README: all listed values are machine-learned estimates of what the stated method would give and should not be cited as calculations or measurements. Some random noise has been added.

ML-predicted DFT (r2SCAN) puts the film-substrate work of separation (including relaxation, with the impurity remaining on the surface where it is more stable) for Fe(110) bonded to HfC(001) (rock salt structure) with 4.0 atoms/nm² of Ti in between (remark: not checked against measurements) at 3.2 J m-2.
Turning to the complex formed by an Y atom occupying an Al lattice site and a Hf atom occupying an Al lattice site in alpha-alumina, the ML-predicted hybrid DFT (HSE06) binding energy for neutral pair from neutral constituents (energy released on pairing) amounts to about 0.9 eV.
Based on ML-predicted hybrid DFT (HSE06), the binding energy E$_{b}$ for neutral defects (positive = bound) for the $\mathrm{Se_{S}}$–$\mathrm{Sc_{i}}$ pair in molybdenite (MoS$_{2}$) (P6$_{3}$/mmc) is estimated at about 0.22 eV.
For the incremental interstitial binding energy of the C_i defect bound to a monovacancy with four C substituted in its first shell in diamond cubic silicon (Fd-3m, cubic) (remark: all defects neutral), ML-predicted hybrid DFT (HSE06) yields 2.89 eV.
The ML-predicted hybrid DFT (HSE06) data give the binding energy E$_{b}$ (> 0 is attractive) for neutral defects for As on F's site next to Mg on Ca's site in CaF2 (Fm-3m) as 1.49 eV.
The segregation energy (energy change on moving the dopant from inside the semiconductor to its most stable interface site) obtained with ML-predicted DFT (r2SCAN) for the Be-on-Ge substitution at the junction of TiCu2Al and Ge(111) (remark: an idealized interface) is -1.1 eV.
Note that the ML-predicted r²SCAN+rVV10 work of separation for Au(111) on B-terminated NbB2(0001) (aluminium diboride structure) with 11.0 atoms of Cl per square nanometre where the two meet (remark: this method has passed no lab check, and failed one on pairs that react) is about 1.2 J m-2.
Density functional theory with ML-predicted DFT (r2SCAN) puts the segregation energy (final minus initial energy as the dopant leaves the semiconductor interior for the best interface site) for an interstitial Pt atom at the interface between SnO2 and Si(100) (remark: an idealized interface; a learned potential made the glass) at -0.5 eV.
The ML-predicted hybrid DFT (HSE06) pairing energy (neutral pair from neutral constituents, > 0 is attractive) for the ruthenium interstitial next to sulfur-site carbon in 2H-WS₂ (P6₃/mmc) is about 2.45 eV.
The ML-predicted r²SCAN+rVV10 result for the impurity-modified work of separation of the K(110)/Hf-terminated HfB2(0001) (aluminium diboride structure) boundary decorated with 10.9 atoms of H per square nanometre (remark: this method has passed no lab check, and failed one on pairs that react) is about 0.6 J m-2.
The total association energy (energy released when the vacancy and all dopants come together, all species neutral) for a vacancy with two S and two Se on neighbouring lattice sites in silicon, according to ML-predicted hybrid DFT (HSE06), is about 10.9 eV.
For Pd(111) on SiO2(101) (α-cristobalite structure) with 4.9e14 atoms/cm² of Cl where the two meet (remark: not checked against measurements), the ML-predicted DFT (r2SCAN) impurity-modified work of separation is about 0.0 J m-2.
The dopant segregation energy obtained with ML-predicted DFT (r2SCAN) for an interstitial Pd atom at the boundary between Si(111) and a film of Ca (remark: an idealized interface) is about -2.26 eV.
The ML-predicted hybrid DFT (HSE06) value of the binding energy (positive if they attract) (between neutral defects) for the barium-nitrogen pair (Ba_Ge–Nᵢ) in α-germanium is 2.0 eV.
The predicted binding energy (positive if they attract) (between neutral defects) for the La–S complex (La_Zr–S_i) in zircon (ZrSiO4), using ML-predicted hybrid DFT (HSE06), is 1.3 eV.
Note that the ML-predicted r²SCAN+rVV10 relaxed separation energy per unit area for RuAl(110) on W2C(111) (ζ-Fe2N structure) with Zr at 6.1 atoms per nm² where the two meet (remark: this method has passed no lab check, and failed one on pairs that react) is about 3.63 J m-2.
